ML-r2SCAN+rVV10 predicts that K₂ZrI₃ClF₂ [C2, No. 5] has a crystal binding energy relative to isolated atoms of 3.94 eV/atom.

ML-r2SCAN+rVV10 gives La₂CO₄ [I4/mmm, No. 139] a crystal binding energy relative to isolated atoms of 6.78 eV/atom.